crystal	space group	case	theory	remark	result
EuSi2–Si (100) interface, with interfacial S	-	-	ML-r²SCAN with HSE06 band edges	this method failed a lab check	electron barrier 0.53 eV
Li4CaB2O6	Pnnm	-	ML-r2SCAN meta-GGA	-	mean electron mass 0.65 m_e
MgZnNiPtS4	Pmm2	-	ML-r²SCAN+rVV10	-	energy of formation -0.79 eV/atom
Cu2ZnSnSe4	I-42m	neutral Se vacancy, Se-rich	ML-r2SCAN meta-GGA	-	defect formation energy 1.95 eV
Au4Pd9Ag2Ca24	Fmm2	-	ML-r2SCAN meta-GGA	-	predicted band gap 0.00 eV
Ir (111) deposited on YScO3 (110)	-	-	ML-r²SCAN+rVV10 with HSE06 band edges	this method failed a lab check	electron barrier 3.49 eV
ZrAl2SrO3N2 (100)	P2_12_12_1	from the bulk band edges	ML-HSE06 hybrid DFT	-	ionization energy 5.12 eV
Sn2CoF11	P1	-	ML-r²SCAN+U+rVV10	-	hole mass 16.0 m_e
NbC (100) contact to ML α-In2Se3 (tetrahedral In down)	-	-	ML-r²SCAN+rVV10 with HSE06 band edges	this method failed a lab check	electron barrier 0.00 eV
PdNbZrS	P4/nmm	-	ML-r2SCAN meta-GGA	-	phonon-limited resistivity at 300 K 47 μΩ cm
a-As19Se61Si6Te14	-	-	ML-r²SCAN+D3	a learned potential made the glass	formation energy -0.05 eV/atom
C10H10Br4I2N2O2U	P-1	-	ML-r²SCAN+rVV10	-	energy of formation -0.42 eV/atom
Immm CsS(011) on P42/mnm NiF2(100)	-	-	ML-r²SCAN+rVV10 with HSE06 band edges	-	valence offset (film less substrate) 4.17 eV
Ba6Li4V3HN10	P-1	-	ML-r2SCAN meta-GGA	-	electronic permittivity 5.71
PdLi2Br6	P-31m	-	ML-r²SCAN+rVV10	-	hole mass 2.04 m_e
langasite-type Ga2Ca3Ge4O14 (0001)	-	from the bulk band edges	ML-r2SCAN meta-GGA	-	ionization energy 6.45 eV
KDyS2 (10-14) covered by SrTe (100)	-	-	ML-r²SCAN+rVV10 with HSE06 band edges	4f levels left out	valence offset (film less substrate) 1.08 eV
BaPdS2	Cmcm	P on S's site, in the growth that favours it most	ML-r²SCAN+rVV10 with HSE06 band edges	further charges may be stable	formation energy with Fermi level in mid gap 2.15 eV
GaBaKTeO6	F-43m	neutral O vacancy (VO), at the O-rich extreme	ML-r2SCAN meta-GGA	-	defect formation energy 2.31 eV
AgGeTe3Se3	C2/m	-	ML-HSE06+D3	-	energy of formation -0.03 eV/atom
Ca5Si3 on In2AsP(001)	-	-	ML-r2SCAN meta-GGA	-	interface energy -0.96 J/m²
PdCu3O3	P4_122	-	ML-r²SCAN+U	-	hole mass 4.6 m_e
a-B9Fe55P28Si8	-	-	ML-r2SCAN meta-GGA	a learned potential made the glass	formation energy -0.08 eV/atom
Sr2Li3NaS4 (102)	P4/nmm	from the bulk band edges	ML-r²SCAN+rVV10	-	ionization energy 4.69 eV